Estimates from a network trained on simulations for possibly hypothetical materials (not first-principles results)

Fm-3m Au(111) on I4/mmm BaO2(001)
functional: ML-r2SCAN+rVV10
remark: this method failed a lab check
work per unit area to separate the interface into two free surfaces: 0.63 J/m²

rhombohedral RbTbSe2(10-14)/cubic Rb2TeCl6(110) interface
functional: ML-r2SCAN+rVV10
remark: this method failed a lab check
work per unit area to separate the interface into two free surfaces: 0.31 J/m²